Estimates for ideal, clean interfaces

## Y₂BiO₂(101) (I4/mmm)/InSe(0001) (R3m) interface
estimated r2SCAN+rVV10 results
remark: this method failed a lab check: work of separation
work of separation (WoS): 0.56 J m-2

## Au(001) coating on rhombohedral perovskite-structured LaAlO₃(112̄0)
estimated r2SCAN+rVV10 results
remark: this method failed a lab check: a work of adhesion's change between two substrates
interfacial cleavage energy: 0.88 J m-2